formula; space group; case; theory; remark; formation energy for EF in the middle of the band gap [eV]
CaMg2N2; P-3m1; O on N's site, in the growth that favours it most; ML-r2SCAN with HSE06 band edges; further charges may be stable; 0.46
Bi2O3; P21/c; Pt on Bi's site, in the growth that favours it most; ML-r2SCAN with HSE06 band edges; further charges may be stable; 1.69
stillwellite-type LaSiBO₅; P3₁, trigonal; F substitutional on O, at the chemical potential limit most favorable to the defect; ML-r2SCAN with HSE06 band edges; further charges may be stable; 0.53
monoclinic AlSbO₄; C2/c, monoclinic; Zr substitutional on Al, at the chemical potential limit most favorable to the defect; ML-r2SCAN with HSE06 band edges; further charges may be stable; 0.36